Machine-learning estimates, not calculations

When a complex of substitutional K on the Si site and N substituting for C at nearest-neighbour separation in 4H-SiC is calculated with surrogate HSE06, the equilibrium binding energy at the conduction band's bottom is 2.8 eV. When substitutional potassium on the hafnium sublattice next to yttrium replacing a hafnium atom in monoclinic HfO2 is calculated with estimated HSE06, the binding energy (positive if they attract) (Fermi level at mid-gap) is -0.53 eV.